{"formula": "amorphous SiO2/HfO2 with an oxide layer of 50% Cs and 50% Tc", "xc": "ML-DFT (r2SCAN)", "remark": "a learned potential made the glass; this method failed a lab check; the HfO2 is largely crystalline", "threshold shift [V]": -1.220}
{"formula": "DySCl (001) surface", "sg": "Pmmn", "xc": "ML-r2SCAN+rVV10", "surface energy [J/m2]": 0.14}